monoclinic Ca-Mo-Sc compound CaMoSc3 (space group C2/m)
functional: ML-DFT-r2SCAN
bulk modulus B_0: 48.8 GPa

amorphous GeSbS (atomic ratio Ge:Sb:S = 41:8:51)
functional: an ML model of a learned potential
volumetric mass density: 3.65 g/cm³